MgHfSe₃ (P-31m) by ML-HSE => clamped-ion dielectric permittivity ε(∞) 7.66
Ta₂MoCoB₃ (Cmcm) by ML-r²SCAN => enthalpy of formation -0.69 eV/atom